1. Rh (111) on Si-ended W5Si3 (110): ML-r2SCAN+rVV10 (remark: this method failed a lab check) work of adhesion (at most twice the metal's surface energy) 4.31 J/m²
2. VNb3Sr4O12 [Im-3m]: ML-r2SCAN+U absorption of a small sphere in water (400 to 700 nm) 7.96 μm²/μm³
3. Mo7Mn6Ba6K16O44 [Fdd2]: ML-r2SCAN meta-GGA hole polaron binding 269 meV
4. Cd3Se2S [P-3m1]: ML-r2SCAN+rVV10 hole density of states mass 2.87 m_e